Task: estimate the ML-r²SCAN result for a dilute Si dopant in Ir (iridium) (Fm-3m, No. 225).
Answer: solution energy E_sol (elemental solute reference) -0.43 eV